W$_3$Ni$_2$Cs$_2$O$_{12}$ (Cm, monoclinic), (20$\bar{1}$) surface plane, from the bulk band edges; ML-r2SCAN+U; E$_{vac}$ − E$_{VBM}$ 5.86 eV
Zr(CO$_3$)$_2$ (zirconium(IV) carbonate) (P31c, trigonal), (0001) surface plane, from the bulk band edges; ML-DFT (r2SCAN); E$_{vac}$ − E$_{VBM}$ 8.72 eV
TmAgS$_2$ (R$\bar{3}$m, rhombohedral), (10$\bar{1}$4) surface plane, from the bulk band edges; ML-r2SCAN+rVV10 (remark: 4f levels left out); E$_{vac}$ − E$_{VBM}$ 5.52 eV
AlLiGeO$_4$ (P4$_1$22, tetragonal), (110) surface plane, from the bulk band edges; ML-hybrid DFT (HSE06); E$_{vac}$ − E$_{VBM}$ 8.07 eV
Ni(CH$_3$O$_2$N$_2$)$_2$·2H$_2$O (C2/c, monoclinic), (22$\bar{1}$) surface plane, from the bulk band edges; ML-r2SCAN+U; E$_{vac}$ − E$_{VBM}$ 6.15 eV
GeAsP (P21), (001) surface, from the bulk band edges; ML-hybrid DFT (HSE06); E$_{vac}$ − E$_{VBM}$ 5.58 eV
BaB2C4 (P-6), (11-20) surface, from the bulk band edges; ML-hybrid DFT (HSE06); E$_{vac}$ − E$_{VBM}$ 3.31 eV
Mg$_4$CaSrAs$_4$ (P1, triclinic), (101) surface plane, from the bulk band edges; ML-DFT (r2SCAN); E$_{vac}$ − E$_{VBM}$ 3.80 eV
PdK$_2$Si$_5$S$_{12}$ (P4/mbm, tetragonal), (310) surface plane, from the bulk band edges; ML-DFT (r2SCAN); E$_{vac}$ − E$_{VBM}$ 5.52 eV
CaAgSF (P4/nmm), (103) surface, from the bulk band edges; ML-DFT (r2SCAN); E$_{vac}$ − E$_{VBM}$ 4.81 eV
TaSnAlO$_6$ (P2$_1$2$_1$2, orthorhombic), (001) surface plane, from the bulk band edges; ML-hybrid DFT (HSE06); E$_{vac}$ − E$_{VBM}$ 8.78 eV
CuYCaS$_3$ (Cmcm, orthorhombic), (010) surface plane, from the bulk band edges; ML-hybrid DFT (HSE06); E$_{vac}$ − E$_{VBM}$ 3.96 eV
AlGaSeO$_6$ (P4$_2$nm, tetragonal), (100) surface plane, from the bulk band edges; ML-hybrid DFT (HSE06); E$_{vac}$ − E$_{VBM}$ 9.61 eV
ScI$_3$ (scandium iodide) (R$\bar{3}$, rhombohedral), (0001) surface plane, from the bulk band edges; ML-hybrid DFT (HSE06); E$_{vac}$ − E$_{VBM}$ 6.74 eV
SrTe$_2$O$_7$ (P$\bar{1}$, triclinic), (010) surface plane, from the bulk band edges; ML-DFT (r2SCAN); E$_{vac}$ − E$_{VBM}$ 7.13 eV
MnS$_4$ (C2/c, monoclinic), (10$\bar{1}$) surface plane, from the bulk band edges; ML-r2SCAN+rVV10; E$_{vac}$ − E$_{VBM}$ 5.18 eV
MgBa$_2$As$_2$ (Cmc2$_1$, orthorhombic), (110) surface plane, from the bulk band edges; ML-hybrid DFT (HSE06); E$_{vac}$ − E$_{VBM}$ 3.27 eV
Ba4TeSeS6(10-2) slab (P21/c), from the bulk band edges; ML-hybrid DFT (HSE06); E$_{vac}$ − E$_{VBM}$ 4.82 eV
GeO2 (P21/c), (100) surface, from the bulk band edges; ML-hybrid DFT (HSE06); E$_{vac}$ − E$_{VBM}$ 9.55 eV
Ba4Mg(CN2)4F2 (P21/c), (011) surface, from the bulk band edges; ML-hybrid DFT (HSE06); E$_{vac}$ − E$_{VBM}$ 5.19 eV
K$_2$SeCOBr$_5$ (Pnma, orthorhombic), (100) surface plane, from the bulk band edges; ML-r2SCAN+rVV10; E$_{vac}$ − E$_{VBM}$ 6.40 eV
CrCaF$_4$ (I4/mcm, tetragonal), (100) surface plane, from the bulk band edges; ML-r2SCAN+U; E$_{vac}$ − E$_{VBM}$ 5.66 eV
Ca$_2$LaO$_6$P (Cmc2$_1$, orthorhombic), (110) surface plane, from the bulk band edges; ML-hybrid DFT (HSE06); E$_{vac}$ − E$_{VBM}$ 5.81 eV
SrAlAmO4 (I4mm), (001) surface, from the bulk band edges; ML-DFT (r2SCAN); E$_{vac}$ − E$_{VBM}$ 2.78 eV
WP$_2$O$_8$ (P3$_1$, trigonal), (01$\bar{1}$3) surface plane, from the bulk band edges; ML-DFT (r2SCAN); E$_{vac}$ − E$_{VBM}$ 9.69 eV
SrB$_3$O$_6$H (Pna2$_1$, orthorhombic), (310) surface plane, from the bulk band edges; ML-hybrid DFT (HSE06); E$_{vac}$ − E$_{VBM}$ 7.95 eV
Ag$_5$Y$_2$Li$_5$Sr$_2$Ba$_2$S$_{12}$ (P$\bar{1}$, triclinic), (100) surface plane, from the bulk band edges; ML-DFT (r2SCAN); E$_{vac}$ − E$_{VBM}$ 4.65 eV
AuKCl3(001) surface (No. 14), from the bulk band edges; ML-hybrid DFT (HSE06); E$_{vac}$ − E$_{VBM}$ 6.40 eV
AlY$_2$N$_3$ (Immm, orthorhombic), (110) surface plane, from the bulk band edges; ML-hybrid DFT (HSE06); E$_{vac}$ − E$_{VBM}$ 3.87 eV
TiZrSr$_2$O$_6$ (Fm$\bar{3}$m, cubic), (110) surface plane, from the bulk band edges; ML-DFT (r2SCAN); E$_{vac}$ − E$_{VBM}$ 6.44 eV
defect chalcopyrite zinc aluminum selenide, (310) surface plane, from the bulk band edges; ML-hybrid DFT (HSE06); E$_{vac}$ − E$_{VBM}$ 7.32 eV
ZnMg$_5$O$_6$ (C2/m, monoclinic), (10$\bar{1}$) surface plane, from the bulk band edges; ML-DFT (r2SCAN); E$_{vac}$ − E$_{VBM}$ 5.14 eV